Properties predicted by machine learning for real and hypothetical materials (not first-principles results):

LiRh5S8 (space group P321); ML-r²SCAN shifted to the HSE06 gap; refractive index at long wavelengths: 3.99